Rough figures, taken from calculations and perturbed at random.

The approximate r2SCAN+rVV10 with HSE06 band edges number for the valence band offset (BaSiF6 relative to Y2GeO5) of BaSiF6 (11-20)/Y2GeO5 (10-1) is -2.2 eV.
The entry for cubic LaAlO3 (110)/Cu2CdSnS4 (001) records the approximate r2SCAN+rVV10 with HSE06 band edges valence band offset (LaAlO3 relative to Cu2CdSnS4) as -2.29 eV.
Approximate r2SCAN+rVV10 with HSE06 band edges puts the valence band offset (PbS relative to CaPtO3) for PbS (110)/CaPtO3 (110) at 0.3 eV.
Approximate r2SCAN+rVV10 with HSE06 band edges puts the valence band offset (AlInAs2 relative to Ga7Te10) for AlInAs2 (112) [zincblende (110)]/Ga7Te10 (01-12) at about 0.26 eV.
Question: For Pna21 CdP2(100) on P63mc BeO(10-10), what is the valence band offset (CdP2 relative to BeO) in approximate r2SCAN+rVV10 with HSE06 band edges? Answer: about 3.7 eV.
Our approximate r2SCAN+rVV10 with HSE06 band edges estimate of the valence band offset (AlN relative to CaSnO3) for AlN (11-20)/ilmenite-type CaSnO3 (0001) is 1.86 eV.
For NaI (100)/cubic CdSe (110), we find the approximate r2SCAN+rVV10 with HSE06 band edges valence band offset (NaI relative to CdSe) to be about -0.87 eV.
The short answer is that the approximate r2SCAN+rVV10 with HSE06 band edges valence band offset (Ba3Nb2O8 relative to Tl2O) for Ba3Nb2O8 (0001)/Tl2O (0001) is -0.91 eV.
In approximate r2SCAN+rVV10 with HSE06 band edges, the valence band offset (ZnSe relative to MgIn2S4) associated with ZnSe (100)/MgIn2S4 (100) is about 0.33 eV.
Within the approximate r2SCAN+rVV10 with HSE06 band edges approximation, the valence band offset (BaCO3 relative to GaN) for BaCO3 (001)/cubic GaN (111)A takes the value -2.64 eV.
Approximate r2SCAN+rVV10 with HSE06 band edges valence band offset (NaTmS2 relative to InGaO3) for NaTmS2 (0001)/InGaO3 (10-10) (remark: 4f levels left out): 2.64 eV.
